Estimates, from a fitted model

Columns: ML-estimated band gap [electron volts]; ML-estimated melting point T_m [kelvin]; ML-estimated average volume per atom [Å³]
Ga(ClO3)3 is 6.68 440 14.46
TlLuS2 (R-3m) is 1.96 1600 24.8
Ta0.99Nb0.01S3 is 0.72 1400 19.02
Ag3BS3 is 2.27 870 18.95
YHO2 is 5.80 1600 11.12
Li2SiWO6 is 4.15 1300 10.07
InSb2Se4Cl is 1.37 860 26.8
NdSbO4 is 3.99 2000 13.46
Bi0.75Gd0.25PS4 is 1.92 1000 23.9
KLiB7.6Al0.4O13 is 6.60 1000 10.78
RbSrBr3 is 6.26 970 37.5
Yb3In2Al3O12 (Ia-3d) is 3.78 2200 11.62
K2.96Rb0.04Ho2Br9 is 4.79 930 34.0
Na2SiS3 (Cmc21) is 3.81 960 22.8
Rb2Zn3S4 is 3.82 1300 24.0
MgCd3S4 is 2.98 1600 24.3
Sr1.812H2.618F0.03Cl0.97 is 3.43 1200 17.42
Ba2GaSbO6 is 2.98 1900 13.11
Li2Zr(BO3)2 is 5.72 1400 10.20
La0.92Ni0.08Cd3P3 is 0.70 1300 23.6
HfS1.75Te0.25 is 1.08 1700 23.9
Na2Hg(GeS3)2 is 2.69 850 24.0
Na2Al2SnS6 is 2.87 980 24.2
Zn0.99Al0.01O is 3.32 2100 12.02
KGeAs is 0.88 920 27.4
PbBi0.2Sb1.8Te4 is 0.23 850 32.2
Y2GeSe5 is 1.38 1400 24.3
Zn0.7Mn0.3P2O6 is 5.60 1100 12.27
Cu0.95Ag0.05SbSe2 is 1.05 790 23.7
Tl2In5Ag3S10 is 1.93 1000 23.1
Ag2Ce(PO4)2 is 2.33 1200 13.70
Ag0.5Li1.5S is 3.27 1200 16.97